Values estimated by a neural network for possibly hypothetical materials.

ML-r²SCAN gives BaGe3SiO9 (P-3m1) (for T = 300 K) a phonon thermal conductivity of the isotopically pure crystal of 7.6 W m⁻¹ K⁻¹.
ML-r2SCAN+rVV10 predicts that YIn3Te6 (R3m) has a κL (avg., isotopically pure, 300 K, r2SCAN-BTE) of 1.02 W m⁻¹ K⁻¹.
ML-r²SCAN gives CaLaAl3O7 (P2_1) a κL (avg., isotopically pure, 300 K, r2SCAN-BTE) of 1.91 W m⁻¹ K⁻¹.
ML-r2SCAN+U gives YBi3O6 (P-1) (for T = 300 K) a phonon thermal conductivity of the isotopically pure crystal of 1.60 W m⁻¹ K⁻¹.
ML-r2SCAN+rVV10 gives Tl2TeBr6 (Fm-3m) (at 300 K) a phonon thermal conductivity of the isotopically pure crystal of 0.34 W m⁻¹ K⁻¹.
ML-r²SCAN gives Rb6Si2O7 (P21/c) (at 300 K) a phonon thermal conductivity of the isotopically pure crystal of 0.70 W m⁻¹ K⁻¹.
ML-r²SCAN gives Ca3MgO4 (P4/mmm) (temperature: 300) a κL (avg., isotopically pure, 300 K, r2SCAN-BTE) of 7.2 W m⁻¹ K⁻¹.
ML-r2SCAN+U predicts that La4Mo3SO20 (Pnma) (for T = 300 K) has a phonon thermal conductivity of the isotopically pure crystal of 0.87 W m⁻¹ K⁻¹.
ML-r²SCAN gives ordered GeTe0.25Se0.5S1.25 (Ccce) (for T = 300 K) a phonon thermal conductivity of the isotopically pure crystal of 2.01 W m⁻¹ K⁻¹.
ML-r²SCAN predicts that HFeO2 (R-3m) has a κL (avg., isotopically pure, 300 K, r2SCAN-BTE) of 19.9 W m⁻¹ K⁻¹.
ML-r²SCAN gives NiTiO3 (Imm2) (for T = 300 K) a phonon thermal conductivity of the isotopically pure crystal of 11.5 W m⁻¹ K⁻¹.
ML-r²SCAN gives La3Sr2TaO9 (P21/c) (temperature: 300) a κL (avg., isotopically pure, 300 K, r2SCAN-BTE) of 1.48 W m⁻¹ K⁻¹.
ML-r²SCAN gives KNaTa4O11 (P63mc) a κL (avg., isotopically pure, 300 K, r2SCAN-BTE) of 1.88 W m⁻¹ K⁻¹.
ML-r²SCAN gives LuGeO3Br (C2/m) a κL (avg., isotopically pure, 300 K, r2SCAN-BTE) of 4.0 W m⁻¹ K⁻¹.
ML-r2SCAN+rVV10 gives AgCdGaTe3 (Cc) (temperature: 300) a κL (avg., isotopically pure, 300 K, r2SCAN-BTE) of 1.45 W m⁻¹ K⁻¹.
ML-r²SCAN gives NdAlF6 (R-3) (for T = 300 K) a phonon thermal conductivity of the isotopically pure crystal of 1.92 W m⁻¹ K⁻¹.
ML-r²SCAN gives Lu2ZnO4 (Pnma) (for T = 300 K) a phonon thermal conductivity of the isotopically pure crystal of 5.5 W m⁻¹ K⁻¹.
ML-r²SCAN predicts that H2LiLa(BO3)2 (Pbcm) (for T = 300 K) has a phonon thermal conductivity of the isotopically pure crystal of 2.46 W m⁻¹ K⁻¹.
ML-r2SCAN+rVV10 gives Ca3Al2P4 (C2/c) a κL (avg., isotopically pure, 300 K, r2SCAN-BTE) of 2.98 W m⁻¹ K⁻¹.
ML-r²SCAN gives Rb2BiF5 (Pnma) (for T = 300 K) a phonon thermal conductivity of the isotopically pure crystal of 0.73 W m⁻¹ K⁻¹.
ML-r²SCAN gives Ba2ReF8 (C2/m) (at 300 K) a phonon thermal conductivity of the isotopically pure crystal of 1.41 W m⁻¹ K⁻¹.
ML-r²SCAN predicts that Cu2AgSnP7 (P2_1/m) (temperature: 300) has a κL (avg., isotopically pure, 300 K, r2SCAN-BTE) of 2.22 W m⁻¹ K⁻¹.
ML-r²SCAN predicts that ordered InSb0.5P0.5 (Pna2_1) has a κL (avg., isotopically pure, 300 K, r2SCAN-BTE) of 12.8 W m⁻¹ K⁻¹.
ML-r²SCAN predicts that RbAgPS3 (C2/m) (temperature: 300) has a κL (avg., isotopically pure, 300 K, r2SCAN-BTE) of 0.58 W m⁻¹ K⁻¹.
ML-r2SCAN+U gives CoFeSO4 (Imma) (for T = 300 K) a phonon thermal conductivity of the isotopically pure crystal of 6.7 W m⁻¹ K⁻¹.
ML-r2SCAN+rVV10 predicts that LiCaAl3N4 (I4_1/a) (for T = 300 K) has a phonon thermal conductivity of the isotopically pure crystal of 4.8 W m⁻¹ K⁻¹.
ML-r2SCAN+rVV10 predicts that V2Si3Pt3S14 (P2_1/c) (for T = 300 K) has a phonon thermal conductivity of the isotopically pure crystal of 6.6 W m⁻¹ K⁻¹.
ML-r²SCAN gives La2CuO4 (Pnma) a κL (avg., isotopically pure, 300 K, r2SCAN-BTE) of 3.8 W m⁻¹ K⁻¹.
ML-r2SCAN+rVV10 gives Sr6Ca3B4As9P (Cm) a κL (avg., isotopically pure, 300 K, r2SCAN-BTE) of 1.52 W m⁻¹ K⁻¹.
ML-r²SCAN gives Y4MnGaCuS9 (P6_3) a κL (avg., isotopically pure, 300 K, r2SCAN-BTE) of 1.44 W m⁻¹ K⁻¹.
ML-r2SCAN+rVV10 gives K9Er4Zn2Sb3S17 (P-1) (for T = 300 K) a phonon thermal conductivity of the isotopically pure crystal of 0.94 W m⁻¹ K⁻¹.
ML-r²SCAN gives BeAlPTe (R3m) a κL (avg., isotopically pure, 300 K, r2SCAN-BTE) of 63 W m⁻¹ K⁻¹.